BaMnSe2 (barium manganese selenide) [C2]
functional: ML-r2SCAN+rVV10
predicted band gap volume deformation potential: 3.0 eV

LaBiO3 (lanthanum bismuth oxide) [C2/c], at a temperature of 300 K
functional: ML-r²SCAN
lattice part of the thermal conductivity along c: 1.8 W/mK

BaB2SnSe6 [P-3c1]
functional: ML-r2SCAN + SOC
linear spin-splitting coefficient for holes: 0.000 eV Å

Hf2Al intermetallic [I4/mcm]
functional: ML-r²SCAN
remark: probably metallic, and in good metals electrons carry most of the heat
minimum lattice thermal conductivity: 0.68 W/mK

BaCaCuSb2 [Cmc21]
functional: ML-r2SCAN+rVV10
elastic stiffness constant C12: 31 GPa

Rb2Cu2TiSe4 (rubidium copper titanium selenide) [P4_2/mcm]
functional: ML-r2SCAN+rVV10
vibrational Helmholtz free energy at 1000 K: -460 meV atom⁻¹

NiNb2B6 (nickel niobium boride) [P6/mmm]
functional: ML-r²SCAN
crystallographic density D_x: 6.5 g/cm³

Rb9Na3Sr2Mg9H34 [P-3m1]
functional: ML-r²SCAN
electron effective mass m_n* (density of states): 0.9 m_e